Surrogate-model predictions

1. zinc-blende BAs, +2 state of Pt_i: ML-estimated r2SCAN energy barrier for diffusion (excluding formation) 1.78 eV
2. bixbyite Y2O3, interstitial Ti [+3]: estimated HSE06 kinetic barrier to long-range diffusion 1.98 eV
3. 2H-MoS2 (space group P63/mmc), Al_Mo-Re_Mo complex: estimated HSE06 binding energy (positive if they attract) (Al_Mo(-2) + Re_Mo(+1) → Al_Mo–Re_Mo(-1)) 0.85 eV
4. diamond-cubic Ge (space group Fd-3m), single In atom replacing Ge next to one K atom in an interstitial position: ML-estimated HSE06 binding energy (positive if they attract) (Fermi level at the conduction band's bottom) 0.43 eV
5. rutile TiO2, interstitial C atom and Al on the Ti sublattice side by side: estimated HSE06 binding energy of the complex formed via Al_Ti(0) + C_i(+4) → Al_Ti–C_i(+4) 0.56 eV
6. cassiterite (SnO2), Ag occupying one Sn site next to B substituting for Sn: ML-estimated HSE06 (remark: shallow levels aren't counted) transition level above valence band (0/-1) 1.1 eV
7. o-HfO2 (space group Pca21), Si-on-O substitution directly beside Al on the Hf sublattice: estimated HSE06 binding energy (positive if they attract) (between neutral defects) 3.59 eV
8. α-quartz SiO2, Zn substituting for Si next to substitutional S on the O site: ML-predicted HSE06 neutral binding energy 4.07 eV
9. 4H-SiC, F on C's site next to I on C's site: surrogate HSE06 neutral complex dissociation energy 2.14 eV
10. h-BN (space group P63/mmc), La_B-Sr_B complex: ML-estimated HSE06 neutral binding energy 1.64 eV
11. InGaZnO4 (space group P2/m), substitutional Li on the Ga site in the first coordination shell of substitutional Ca on the In site, an ordered alloy: surrogate HSE06 (remark: shallow levels aren't counted) -2/-3 thermodynamic level (from VBM) 1.68 eV
12. beta-Ga2O3 (space group C2/m), F on the O site next to Sr at a Ga site: ML-predicted HSE06 fixed-charge binding energy for F_O(+1) + Sr_Ga(0) → F_O–Sr_Ga(+1) 0.63 eV
13. ZnTe (space group F-43m), P on interstitial sites [+1], zinc-blende: ML-HSE06 migration barrier 0.59 eV
14. alpha-quartz GeO2, substitutional Li on the Ge sublattice next to a N_i interstitial: ML-estimated HSE06 energy gain upon Li_Ge(-3) + N_i(0) → Li_Ge–N_i(-3) 0.87 eV
15. diamond, oxygen at a carbon site paired with interstitial carbon: ML-predicted HSE06 binding energy of the 0 complex 5.34 eV
16. wurtzite GaN (space group P63mc), nearest-neighbor pair of an O_N substitution and Hf at a Ga site: surrogate HSE06 (remark: shallow levels aren't counted) transition level above valence band (+2/0) 3.06 eV
17. α-CaF2, nearest-neighbour pair of a single Si atom replacing Ca and Zr substituting for Ca: ML-HSE06 (remark: shallow levels aren't counted) 0/-1 thermodynamic level (from VBM) 8.21 eV
18. α-Al2O3 (space group R-3c), As on Al's site next to Si on O's site: surrogate HSE06 (remark: shallow levels aren't counted) +2/+1 thermodynamic level below the CBM 5.19 eV
19. bixbyite Sc2O3, nearest-neighbor pair of a V_O vacancy and Mg substituting for Sc: surrogate HSE06 binding energy of the pair in charge state -1 0.01 eV
20. monoclinic ZrO2, Ca_Zr-Mg_Zr complex: ML-HSE06 (remark: shallow levels aren't counted) transition level above valence band (-2/-4) 2.05 eV
21. ceria (CeO2) (space group Fm-3m), nearest-neighbour pair of one Nb atom in place of a host Ce atom and one P atom in place of a host O atom: ML-predicted HSE06 pair binding energy (Nb_Ce(+1) + P_O(+5) → Nb_Ce–P_O(+6)) 0.57 eV
22. bixbyite In2O3, N-on-O substitution next to P on the In sublattice: ML-HSE06 (remark: shallow levels aren't counted) transition level below conduction band (+5/+4) 1.7 eV
23. w-AlN, complex of Ca on the Al sublattice and an interstitial Cr atom at nearest-neighbour separation: ML-HSE06 binding energy (positive if they attract) (Ca_Al(0) + Cr_i(+2) → Ca_Al–Cr_i(+2)) 1.59 eV
24. 2H-WS2 (space group P63/mmc), calcium atom occupying a tungsten site paired with a fluorine atom at an interstitial site: ML-HSE06 binding energy (positive if they attract) (Ca_W(0) + F_i(-1) + h⁺ → Ca_W–F_i(0)) 1.09 eV
25. Si2N2O (space group Cmc21), I on N's site next to Y on Si's site: ML-HSE06 (remark: shallow levels aren't counted) E(+2/+1) − E_VBM 0.38 eV
26. zinc-blende InP, one Sr atom in place of a host In atom and an extra Mn atom between lattice sites on neighbouring sites: ML-predicted HSE06 binding energy (positive if they attract) (between neutral defects) 1.61 eV
27. β-Si3N4, B substituting for Si and a single In atom replacing Si side by side: surrogate HSE06 pair binding energy for a Fermi level at the valence band's top 0.89 eV
28. rhombohedral YOF, -4 state of substitutional Sr on the Y sublattice diffusing with a Y vacancy: ML-estimated r2SCAN migration energy 2.91 eV
29. B1 MgO, complex of a Ti atom occupying a Mg site and an extra, interstitial Cr atom: ML-HSE06 stabilization energy of the pair in Ti_Mg(+2) + Cr_i(+2) → Ti_Mg–Cr_i(+4) -1.54 eV
30. wurtzite BeO, Ga on Be's site next to Si on Be's site: surrogate HSE06 (remark: shallow levels aren't counted) charge transition level (-3/-5) below the conduction band minimum 0.08 eV
31. CoSi2 (space group Fm-3m), Mo_Si with a neighbouring V_Si, fluorite-type: estimated r2SCAN migration barrier 2.25 eV
32. NiSi2 (space group Fm-3m), vacancy-mediated Li diffusion, fluorite-type, on Si's site, paired with a vacancy of Si: ML-estimated r2SCAN kinetic barrier to long-range diffusion 1.72 eV